Estimates for ideal, clean interfaces

YB12(111) grown on K2S(111) by ML-predicted r2SCAN+rVV10 (remark: this method failed a lab check: work of separation) -> W_sep 0.47 J/m2
FeRh(110) grown on ZrSiSe(001) by ML-predicted r2SCAN+rVV10 -> W_sep 1.5 J/m2